Estimates, from a fitted model

compound | ML-estimated band-gap energy [electron volts]
SrLa6Tl2O13: 3.32
KS2: 2.37
CoH2F0.02Cl1.98O: 3.68
MoC3OS2Cl6.5Br0.5: 2.10
Sr2EuNbO6: 3.46
lead tin selenide Pb0.2Sn0.8Se: 0.44
CsHg0.9Mn0.1SbSe3: 1.61
Sc2Se3: 1.52
rubidium tin indium iodide Rb2Sn0.98In0.02I5.97: 1.32
Dy1.5Er1.5Al0.5SiS7: 2.53
Cr0.27Al1.73Te2S: 1.52
Br0.9F0.1Cl: 2.52
SmHfSbO6: 4.22
Cd0.7Ca0.3O: 3.04
zinc cadmium telluride Zn0.92Cd0.08Te (F-43m): 2.21
Li2SnBr0.11Cl5.89: 4.22
Tl0.82In0.9Sn0.18Se2: 1.64
InP0.9Sb0.1: 1.12
sodium indium silver selenide NaIn2AgSe4: 1.52
Ag2Se4NiPb: 0.48
calcium cadmium tin phosphide CaCdSn2P4: 1.37
ZrNF: 3.14
yttrium tin telluride Y4SnTe4: 0.40
gallium copper indium selenide Ga0.17CuIn0.83Se2: 1.09
AsTe0.06Se0.94I: 1.68
scandium copper zinc oxide ScCu0.99Zn0.01O2: 3.86
zinc mercury selenide Zn0.77Hg0.23Se: 1.51
Sr6Re2ON6: 1.06
RbGdCdSe3: 2.71
ZnSe0.44S0.56: 3.04
ZnTe0.92Sb0.08: 2.04
copper mercury oxide Cu2HgO2 (C2/c): 1.84